Na3Li2TcO6 [C2/m], Na and Li on each other's sites, charge: 0 by ML-r²SCAN => energy required to interchange two atoms on nearby lattice sites 0.24 eV
trigonal LiYMgN2 [P3m1], Li and N on each other's sites, charge: 0 by ML-r²SCAN => energy required to interchange two atoms on nearby lattice sites 4.61 eV
orthorhombic Hg3Te3Mo2Pt4Rh25 [Cmmm], Hg and Rh on each other's sites, charge: 0 by ML-r²SCAN => energy required to interchange two atoms on nearby lattice sites 0.42 eV
cubic NiAu2Zn [Fm-3m], Zn and Ni on each other's sites, charge: 0 by ML-r²SCAN => energy required to interchange two atoms on nearby lattice sites 0.20 eV